compound	method	remark	hole barrier from the first layer into the second [eV]
Ba0.5Pb0.5ZrO3/Sr0.5Pb0.5TiO3 on KNbO3(001)	an ML model of a dielectric-dependent hybrid+SOC	this method failed a lab check	-0.24
LaYO3/Ba0.5Pb0.5HfO3 on La0.5Bi0.5In0.5Y0.5O3(001)	an ML model of a dielectric-dependent hybrid+SOC	this method failed a lab check	-0.38
NaSbO₃–Ba₀.₅Pb₀.₅TiO₃ heterointerface on CaZrO₃(001)	an ML model of a dielectric-dependent hybrid+SOC	this method failed a lab check	-1.50
BaHf₀.₂₅Sn₀.₇₅O₃–KTa₀.₅Sb₀.₅O₃ heterointerface on SrSn₀.₂₅Ti₀.₇₅O₃(001)	an ML model of a dielectric-dependent hybrid+SOC	this method failed a lab check	0.13
β-AlGaO₃–β-AlIn₀.₅Ga₀.₅O₃ heterointerface on β-Al₁.₂₅Ga₀.₇₅O₃(2̄01)	an ML model of a dielectric-dependent hybrid+SOC	this method failed a lab check	-0.53
BaSn₀.₅Ti₀.₅O₃–BaHf₀.₇₅Ti₀.₂₅O₃ heterointerface on YInO₃(001)	an ML model of a dielectric-dependent hybrid+SOC	this method failed a lab check	-0.03
β-(Al₀.₁₂₅Ga₀.₈₇₅)₂O₃–β-Al₀.₂₅In₀.₅Ga₁.₂₅O₃ heterointerface on β-In₀.₂₅Ga₁.₇₅O₃(010)	an ML model of a dielectric-dependent hybrid+SOC	this method failed a lab check	-0.07
β-Al₀.₇₅In₀.₂₅GaO₃–β-(Al₀.₇₅Ga₀.₂₅)₂O₃ heterointerface on β-Al₀.₂₅Ga₁.₇₅O₃(010)	an ML model of a dielectric-dependent hybrid+SOC	this method failed a lab check	0.16